Surrogate-model predictions

[ML-DFT-HSE06] zinc-blende ZnS (space group F-43m), Mg on Zn's site next to interstitial Li: E_bind (neutral defects, energy released on pairing) = 0.08 eV
[ML-estimated DFT-HSE06] zircon (ZrSiO₄), complex formed by a W dopant on a Si site and a Ta dopant on a Zr site: E_bind (neutral defects, energy released on pairing) = 0.72 eV
[ML-predicted DFT-HSE06] 3C-silicon carbide, complex formed by a Bi dopant on a C site and an As dopant on a Si site: E_bind (EF at the VBM, energy released on pairing) = -0.67 eV
[ML-predicted DFT-HSE06] alpha-alumina, complex formed by Li in an interstitial position and a N dopant on an O site: E_bind (neutral defects, energy released on pairing) = 5.9 eV
[ML-estimated DFT-HSE06] beta-Ga2O3 (space group C2/m), interstitial Co next to interstitial Cu: E_bind (neutral defects, energy released on pairing) = 0.9 eV
[ML-DFT-HSE06] silicon, complex formed by a Si interstitial and F in an interstitial position: E_bind ((Fᵢ–Siᵢ)⁻ from Fᵢ⁻ + Siᵢ⁰, energy released on pairing) = 1.66 eV
[ML-estimated DFT-HSE06] low quartz (silica), complex formed by Na in an interstitial position and a Re dopant on a Si site: E_bind ((Re_{Si}–Naᵢ)⁴⁺ from Re_{Si}³⁺ + Naᵢ⁺, energy released on pairing) = -2.08 eV
[surrogate DFT-HSE06] HfZrO4 (space group Pc), Be on Hf's site next to C on O's site, an ordered alloy: E_bind ((Be_{Hf}–C_{O})⁴⁺ from Be_{Hf}²⁻ + C_{O}⁶⁺, energy released on pairing) = 4.77 eV
[surrogate DFT-HSE06] wurtzite GaN (space group P63mc), Mn on Ga's site next to Nb on Ga's site: E_bind (neutral defects, energy released on pairing) = 1.97 eV
[estimated DFT-HSE06] 2H-molybdenum disulfide (space group P6₃/mmc), complex formed by N in an interstitial position and an Ag dopant on a Mo site: E_bind ((Ag_{Mo}–Nᵢ)⁰ from Ag_{Mo}⁻ + Nᵢ⁺, energy released on pairing) = 1.13 eV
[estimated DFT-HSE06] zinc-blende InP (space group F-43m), interstitial Ni next to interstitial vanadium (V, which isn't a vacancy): E_bind ((Niᵢ–vanadiumᵢ)³⁺ from Niᵢ⁺ + vanadiumᵢ²⁺, energy released on pairing) = 0.1 eV
[ML-predicted DFT-HSE06] magnesium oxide, complex formed by a S dopant on an O site and a Ba dopant on a Mg site: E_bind (EF at midgap, energy released on pairing) = 0.21 eV
[ML-predicted DFT-HSE06] 2H-tungsten diselenide, complex formed by a Zr dopant on a W site and a Sc dopant on a W site: E_bind ((Sc_{W}–Zr_{W})⁰ from Sc_{W}⁰ + Zr_{W}⁰, energy released on pairing) = 0.72 eV
[estimated DFT-HSE06] monoclinic IGZO (space group P2/m), complex formed by a Ti dopant on an In site and an In-on-O antisite defect, alloy with ordered site occupancy: E_bind (EF at the VBM, energy released on pairing) = -0.81 eV
[ML-predicted DFT-HSE06] zinc-blende Si₀.₅Ge₀.₅ (space group F-43m), complex formed by O in an interstitial position and Na in an interstitial position, alloy with ordered site occupancy: E_bind (EF at midgap, energy released on pairing) = 0.33 eV
[estimated DFT-HSE06] rutile (titanium dioxide), complex formed by an I dopant on an O site and a Hf dopant on a Ti site: E_bind (EF at midgap, energy released on pairing) = -0.13 eV